Machine-learning estimates, not calculations

| crystal | symmetry | case | functional | result |
|---|---|---|---|---|
| rutile SnO2 | P4_2/mnm | strontium–titanium defect pair (SrSn–TiSn) | ML-predicted HSE | complex binding energy (positive means attraction) for Sr_Sn[−1] + Ti_Sn[0] → (Sr_Sn–Ti_Sn)[−1] 0.76 eV |
| zinc-blende GaAs | - | silver–selenium defect pair (AgGa–SeAs) | ML-HSE | complex binding energy (positive means attraction) for Ag_Ga[−1] + Se_As[+1] → (Ag_Ga–Se_As)[0] 0.68 eV |